# Machine-learning estimates for materials that may not exist

When CeGeO3 in R-3 is calculated with ML-r²SCAN+rVV10, the average lattice thermal conductivity κ_L at room temperature without isotope scattering (Boltzmann transport equation, r2SCAN) is 4.6 W m-1 K-1.

We ran ML-r²SCAN on LaSc3Te6 in C2/m (temperature: 300) and found that its average lattice thermal conductivity κ_L at room temperature without isotope scattering (Boltzmann transport equation, r2SCAN) is 2.43 W m-1 K-1.

When ScGaTeO6 in P312 is calculated with ML-r²SCAN, the average lattice thermal conductivity κ_L at room temperature without isotope scattering (Boltzmann transport equation, r2SCAN) is 12.0 W m-1 K-1.

We ran ML-r²SCAN on PtTi11O24 in Cm (at 300 kelvin) and found that its phonon thermal conductivity of the isotopically pure crystal is 3.5 W m-1 K-1.

When VPTe3 in R-3 (at 300 kelvin) is calculated with ML-r²SCAN+rVV10, the phonon thermal conductivity of the isotopically pure crystal is 5.2 W m-1 K-1.

We ran ML-r²SCAN on K2HPO3 in P21/c (at 300 kelvin) and found that its phonon thermal conductivity of the isotopically pure crystal is 0.90 W m-1 K-1.

We ran ML-r²SCAN+rVV10 on PdTeO3 in Pmc21 (at 300 kelvin) and found that its phonon thermal conductivity of the isotopically pure crystal is 5.1 W m-1 K-1.

When ZnAlAsTe in P-1 (temperature: 300) is calculated with ML-r²SCAN, the average lattice thermal conductivity κ_L at room temperature without isotope scattering (Boltzmann transport equation, r2SCAN) is 12.2 W m-1 K-1.